# Surrogate-model predictions

Mo$_2$O$_8$Zr in C2/m, no. 12, Mg incorporated on the Mo sublattice, in the growth that favours it most by ML-r2SCAN+rVV10 with HSE06 band edges (remark: further charges may be stable) => formation energy at the VBM for charge state -1 7.7 eV
Al$_3$GaN$_4$ in Cm, no. 8, Bi incorporated on the N sublattice, in the growth that favours it most by ML-r2SCAN with HSE06 band edges (remark: further charges may be stable) => formation energy at the VBM for charge state -1 10.0 eV